Estimates from a network trained on simulations for real and hypothetical materials (not first-principles results)

ML-DFT-r2SCAN gives Na/In site exchange in NaInW2O8 (P2/c) (charge: 0) an energy cost of swapping two nearby atoms of 1.20 eV.

ML-DFT-r2SCAN predicts that Nb/Ge site exchange in NbGe5 (P2/c) (charge: 0) has an energy cost of swapping two nearby atoms of 3.06 eV.

ML-DFT-r2SCAN predicts that In and La on each other's sites in LaIn (Fdd2) (charge: 0) has an energy cost of swapping two nearby atoms of 2.02 eV.

ML-DFT-r2SCAN gives Al and W on each other's sites in WAl4 (Cm) (charge: 0) an energy cost of swapping two nearby atoms of 1.31 eV.

ML-DFT-r2SCAN gives Na/U site exchange in Na6UO6 (R-3m) (charge: 0) an energy cost of swapping two nearby atoms of 4.60 eV.

ML-DFT-r2SCAN predicts that Li/Sm site exchange in Li3SmP2 (P-3m1) (charge: 0) has an energy cost of swapping two nearby atoms of 2.11 eV.

ML-r²SCAN+U predicts that Pu and Na on each other's sites in Na5PuO5 (C2/m) (charge: 0) has an energy cost of swapping two nearby atoms of 1.61 eV.

ML-DFT-r2SCAN gives Pd/Nb site exchange in Sr3Nb6Ga2Pd3O24 (P2_1) (charge: 0) an energy cost of swapping two nearby atoms of 1.12 eV.

ML-DFT-r2SCAN gives Pt/Ge site exchange in U2PtGe3 (P6/mmm) (charge: 0) an energy cost of swapping two nearby atoms of 0.99 eV.

ML-r²SCAN+U predicts that Ca/P site exchange in CaPO3 (Pnma) (charge: 0) has an energy cost of swapping two nearby atoms of 4.49 eV.

ML-DFT-r2SCAN gives Ti/P site exchange in TiP2 (P4/nmm) (charge: 0) an energy cost of swapping two nearby atoms of 3.45 eV.

ML-DFT-r2SCAN predicts that Al and Ge on each other's sites in Ge4Al5 (Cmmm) (charge: 0) has an energy cost of swapping two nearby atoms of 0.66 eV.